Calculated results with some random noise added

## baddeleyite-type HfO2, pair made of a substitutional S impurity at the O site and a substitutional Ta impurity at the Hf site
approximate HSE06 results
remark: a level of S_O–Ta_Hf may be missing
binding energy (positive if they attract) (S_O(0) + Ta_Hf(0) → S_O–Ta_Hf(0)): 0.27 eV

## 3C-SiC (F-43m), Ga_i migration, q=+3
approximate r²SCAN results
migration barrier (in all three dimensions): 2.94 eV